To the reader: each result here is what a machine-learned model estimates the named functional would give, not a calculation or measurement. Some random noise has been added.

For reference, the ML-estimated HSE06 pair stabilization energy (energy saved by combining two neutral defects into a neutral complex) for the Fe_i defect in the first coordination shell of the Fe_Ge substitutional defect in germanium is about 1.9 eV.
[ML-estimated HSE06] The binding energy (neutral pair relative to its separate neutral parts, positive if bound) for the 1NN complex of the Y_Ge substitutional defect with an interstitial O atom in germanium is 1.9 eV.
The entry for a complex of Ta substituting for Ge and a single Na interstitial at nearest-neighbour separation in SiGe, ordered as zinc blende (the real alloy is random) (remark: all defects neutral) records the ML-estimated HSE06 defect-defect binding energy as about 0.5 eV.
Going by ML-estimated HSE06, the binding energy (drop in energy from two distant neutral defects to one neutral pair) for Al substituting for Ge immediately neighbouring a single H interstitial in SiGe (F-43m) should be 1.97 eV.
The value we adopt for the ML-estimated HSE06 neutral-pair binding energy (positive when the pair is more stable than its separate neutral parts) of interstitial Sc adjacent to Ba at a site normally held by Si in Si (Fd-3m) is 2.72 eV.
What does ML-estimated HSE06 give for the interstitial binding energy (relative to the existing neutral cluster and a distant neutral interstitial, positive if bound) of the Pt interstitial held at a dopant-vacancy complex of composition S2V in Si (Fd-3m)? 2.8 eV.
The pair binding energy obtained with ML-estimated HSE06 for an interstitial vanadium atom directly beside As substituting for Ge in SiGe (F-43m) (remark: all defects neutral) is 0.8 eV.
The value we adopt for the ML-estimated HSE06 binding energy (cost of moving the two defects far apart, all species neutral) of Ag on the Si sublattice and Zn at an interstitial site in adjacent positions in the Si (Fd-3m) lattice is 2.07 eV.
We report the ML-estimated HSE06 pair stabilization energy (energy saved by combining two neutral defects into a neutral complex) for the nearest-neighbour configuration of a single Ru atom replacing Si and Re on the Si sublattice in SiGe, ordered as zinc blende (the real alloy is random) as about 0.54 eV.
Using ML-estimated HSE06, we find that the neutral-pair binding energy (positive when the pair is more stable than its separate neutral parts) for Hf occupying one Ge site and the Ni_Ge substitutional defect on neighbouring sites in SiGe, ordered as zinc blende (the real alloy is random) is 0.4 eV.
For Bi at a site normally held by Ge directly beside a single B atom replacing Ge in Ge (Fd-3m), we find the ML-estimated HSE06 neutral binding energy (referenced to the two isolated neutral defects, positive if pairing is favoured) to be 1.3 eV.
With ML-estimated HSE06, the binding energy (energy released when two neutral defects form a neutral pair) for a defect pair in SiGe, ordered as zinc blende (the real alloy is random) with interstitial Sc next to a single N interstitial is 2.65 eV.
The entry for a defect pair in germanium with the Si-on-Ge substitution next to vanadium on a host lattice site records the ML-estimated HSE06 neutral-state binding energy as 0.21 eV.
The ML-estimated HSE06 number for the pairwise binding energy of the Mn interstitial and Se on the Si sublattice on neighbouring sites in Si (Fd-3m) (remark: all defects neutral) is 0.6 eV.
The predicted pair stabilization energy (energy saved by combining two neutral defects into a neutral complex) for the Cu_i defect next to Se at a site normally held by Si in SiGe, ordered as zinc blende (the real alloy is random), using ML-estimated HSE06, is 0.2 eV.
The binding energy (neutral pair relative to its separate neutral parts, positive if bound) obtained with ML-estimated HSE06 for a complex of Sc substituting for Ge and the Se-on-Ge substitution at nearest-neighbour separation in SiGe, ordered as zinc blende (the real alloy is random) is 1.28 eV.
The ML-estimated HSE06 prediction for the sequential binding energy (energy with which the preformed neutral cluster holds one further neutral interstitial) of a single PV defect in germanium after capturing an interstitial Fe atom is about 4.1 eV.
According to ML-estimated HSE06, the defect-defect binding energy for an interstitial W atom in the first coordination shell of one Ca atom in place of a host Ge atom in SiGe (remark: all defects neutral) equals about 2.51 eV.
